Estimates for ideal, clean interfaces

1. trigonal SnS₂(0001) covered by orthorhombic OsP₂(010): ML-estimated r2SCAN+rVV10 interface separation energy 0.12 J/m2
2. rock-salt NiO(100) covered by hexagonal Ti(0001): ML-estimated r2SCAN+rVV10 (remark: this method failed a lab check: work of separation) interface separation energy 2.35 J/m2
3. tetragonal ZnGa₂S₄(100) covered by cubic LaNi₂(100): ML-estimated r2SCAN+rVV10 (remark: this method failed a lab check: work of separation) interface separation energy 2.02 J/m2
4. tetragonal TlInTe₂(211) covered by tetragonal CoGa₃(100): ML-estimated r2SCAN+rVV10 (remark: this method failed a lab check: work of separation) interface separation energy 0.92 J/m2